Estimates, from a fitted model

For each compound: ML-estimated band gap [electronvolts]; ML-estimated dielectric constant; ML-estimated polycrystalline bulk modulus [GPa]; ML-estimated formation enthalpy [eV/atom]
GdRb3Br6: 4.67 6.1 15 -2.10
Cu2GeS2.6Se0.4: 1.53 12.5 78 -0.37
rhombohedral Na3B6HO10 [R3m]: 5.65 6.0 48 -2.45
AlTlTe2: 1.27 24.4 23 -0.52
trigonal SiSSe [P-3m1]: 2.63 6.0 14 -0.72
ReSe2Br12: 1.78 6.6 11 -0.31
NiSm2S4: 1.28 21.3 80 -1.78
In0.4Ni0.6TaO4: 3.21 25.5 200 -2.48